Estimated by a model fitted to DFT

ML-estimated r2SCAN+rVV10 run on R-3m Bi(0001) on Pm-3m SrTiO3(100) (remark: this method failed a lab check: work of separation) finished: work of separation W_sep = 0.42 J m⁻²
ML-estimated r2SCAN+rVV10 run on cubic ZrRh3 (111)/tetragonal Nb4O5 (100) stack finished: work of separation W_sep = 4.05 J m⁻²
ML-estimated r2SCAN+rVV10 run on cubic ScAl3 (100)/orthorhombic CrB (111) stack finished: work of separation W_sep = 3.33 J m⁻²
ML-estimated r2SCAN+rVV10 run on Cmcm LaRh(001) on Pnma TcP3(100) (remark: this method failed a lab check: work of separation) finished: work of separation W_sep = 2.56 J m⁻²